Estimates for ideal, clean interfaces

ML-estimated r2SCAN+rVV10 gives TaP(103) on a MgGeO3(110) substrate (remark: this method failed a lab check: work of separation) a work per unit area to separate the interface into two free surfaces of 0.62 J m-2.